The numbers that follow are not calculations or measurements: all are machine-learned estimates of what the specified method would give. Some random noise has been added.

The short answer is that the ML-estimated r2SCAN+rVV10 relaxed interfacial work of separation for a layer of Cu(001) on a substrate of NbC(110) (rock salt structure) with 13.2 atoms/nm² of F sandwiched between them (remark: this method has passed no lab check, and failed one on pairs that react) is 1.4 J/m².
Applied to SiGe, ordered as zinc blende (the real alloy is random) containing a single P atom replacing Si and substitutional Zr on the Si site as nearest neighbours, ML-estimated HSE06 gives the binding energy (neutral pair relative to its separate neutral parts, positive if bound) as 0.6 eV.
For Sb(0001) in contact with Sr2TiO4(001) (K2NiF4 structure) across an interface containing S at an areal density of 10.0 nm^-2 (remark: this method failed a lab check: a work of adhesion's change between two substrates), the work of separation after relaxation at the ML-estimated r2SCAN+rVV10 level of theory is 0.3 J/m2.
ML-estimated HSE06 predicts the binding energy (cost of moving the two defects far apart, all species neutral) for a complex of Hf substituting for Mo and a vacancy left by a missing Mo atom at nearest-neighbour separation in monolayer MoS2 to be 0.7 eV.
For the C_i defect at the junction of Lu and Si(001) (remark: an idealized interface), the best-site segregation energy (interface minus semiconductor interior) expected from ML-estimated r2SCAN is -2.4 eV.
Within ML-estimated r2SCAN+rVV10, the work of separation (relaxed separated slabs minus the joined interface, per unit area, with the impurity on its preferred side) for Au(111)/NiSi2(110) (fluorite structure) with B impurities at 7.3e14 cm⁻² between film and substrate (remark: this method has passed no lab check, and failed one on pairs that react) comes to about 2.0 J/m2.
In this work, the relaxed work of separation for the Rh(001)-on-HfO2(001) (tetragonal zirconia structure) interface carrying 11.0 O atoms per square nanometre (remark: not checked against measurements) at the ML-estimated r2SCAN level is 0.4 J/m2.
The ML-estimated r2SCAN+rVV10 functional places the work of adhesion (energy per area to part the interface into relaxed surfaces, leaving the impurity where the energy is lower) for Zr(0001)/Ti-ended TiB2(0001) (aluminium diboride structure) with 11.7 atoms of Si per square nanometre between film and substrate (remark: this method has passed no lab check, and failed one on pairs that react) at 4.9 J/m2.
Within ML-estimated r2SCAN, the interfacial dopant segregation energy for Sn on the Si sublattice sitting between the In film and the Si(110) surface (remark: an idealized interface) comes to about -0.8 eV.
The entry for C occupying one Si site sitting between the PtIn2 film and the Si(111) surface (remark: an idealized interface) records the ML-estimated r2SCAN interfacial segregation energy as -1.1 eV.
The ML-estimated HSE06 data give the interstitial trapping energy (energy before capture minus energy after, neutral charge states throughout) for one Hf atom in an interstitial position added to a dopant-vacancy complex of composition N4V in Si as about 1.27 eV.
The table lists the ML-estimated HSE06 pair stabilization energy (energy saved by combining two neutral defects into a neutral complex) for O substituting for Ge immediately neighbouring substitutional Se on the Ge site in SiGe, ordered as zinc blende (the real alloy is random) as 2.10 eV.
For a single Zn interstitial in the first coordination shell of the F_Si substitutional defect in Si, ML-estimated HSE06 gives the neutral binding energy (referenced to the two isolated neutral defects, positive if pairing is favoured) as 3.14 eV.
Turning to TiAl(101) on HfO2(110) (polar orthorhombic hafnia structure) with F at a coverage of 0.30 ML where the two meet (remark: not checked against measurements), the ML-estimated r2SCAN relaxed work of separation (impurity left on the energetically preferred surface) amounts to 1.06 J/m².
The value we adopt for the ML-estimated r2SCAN minimum segregation energy (interface minus semiconductor interior, at the most favourable site) of the V3Si/SiGe(110) interface with the H_i defect (remark: an idealized interface) is -1.4 eV.
Based on ML-estimated r2SCAN+rVV10, the relaxed separation energy per unit area for the NiAl(110)/Mo2C(111) (ζ-Fe2N structure) interface with N at 5.1 atoms per nm² (remark: this method has passed no lab check, and failed one on pairs that react) is estimated at 2.3 J/m².
The predicted energy of segregation (dopant at the optimal interface site minus dopant in the semiconductor) for Pd at an interstitial site at the interface of Si(111) with an overlayer of MgGa2 (remark: an idealized interface), using ML-estimated r2SCAN, is -2.36 eV.
ML-estimated HSE06 interstitial detachment energy (cost of moving the added interstitial far from the cluster, all species neutral) for one C atom in an interstitial position bound to the dopant-decorated vacancy BiV in Si: 4.3 eV.
